Estimates, from a fitted model

# ML-estimated volume per atom [Å³]; ML-estimated Debye temperature Θ_D [kelvin]; ML-estimated formation enthalpy [eV/atom]; ML-estimated thermal conductivity κ [W/(m K)]; ML-estimated modulus of rigidity [GPa]
SmPd2Se2 is 20.3 216 -1.11 9.2 29
Mg2Sc2Nb4Pb6S21 is 22.1 250 -1.09 0.65 26
Re2CoSe6 is 19.71 216 -0.38 3.51 30
CaNd2TiO6 is 13.19 465 -3.60 2.25 75
La2GaFe5O12 is 11.93 459 -2.33 3.69 58
Eu2Fe2Ni10MoPt is 13.68 328 -0.21 14.8 70
La4Ga5Br2 (Cmmm) is 25.4 265 -1.13 8.9 34
HfS4Cl6 is 27.4 154 -1.04 1.31 6.0